At the ML-r2SCAN level, V_F⁰ in FP4 [No. 15] (F-rich chemical potentials) shows an E_form of 3.8 eV. At the ML-r2SCAN level, V_Ti⁰ in O10Ti3WZn [No. 111] (Ti-rich chemical potentials) shows an E_form of 13.5 eV. At the ML-r²SCAN+rVV10 level, V_S⁰ in MgS2Zn [No. 14] (S-rich chemical potentials) shows an E_form of 4.0 eV. At the ML-r2SCAN level, a neutral Mg vacancy in Mg2Ni2Si [Fdd2] (Mg-rich) shows an E_form of 1.5 eV. At the ML-r2SCAN level, a neutral Mn vacancy in Mn2Ir2GaAl3 [C2/m] (Mn-rich) shows an E_form of 0.5 eV. At the ML-r²SCAN+rVV10 level, V_Y⁰ in AlSeY2 [No. 63] (Y-rich chemical potentials) shows an E_form of 2.4 eV. At the ML-r2SCAN level, V_Ge⁰ in Ge2Ni4Y [No. 136] (Ge-rich chemical potentials) shows an E_form of 2.8 eV. According to ML-r2SCAN, V_Al⁰ in AlB5Cr4 [No. 63] (Al-rich chemical potentials) has an E_form of 2.1 eV. At the ML-r2SCAN level, a neutral O vacancy in Bi2IrO7 [P42/nnm] (O-rich) shows an E_form of 0.6 eV. At the ML-r2SCAN level, a neutral Ba vacancy in Ba2SrBiO6 [R-3] (Ba-rich) shows an E_form of 8.6 eV. According to ML-r2SCAN, a neutral C vacancy in YCo12C6 [R-3m] (C-rich) has an E_form of 0.3 eV. At the ML-r2SCAN level, a neutral O vacancy in Ba2CuMoO6 [C2/m] (O-rich) shows an E_form of 2.9 eV.